Compound & Space group & Method & Estimated band gap [eV] \\
\hline
Gd4LuSc3O12 & R3m & ML-r2SCAN+U & 4.19 \\
Lu3InCo8Rh4O24 & Cmmm & ML-r2SCAN meta-GGA & 0.43 \\
Rb2MgAlAs & P212121 & ML-r2SCAN meta-GGA & 0.11 \\
NaLu2AgO4 & P-3m1 & ML-r2SCAN+rVV10 & 3.10 \\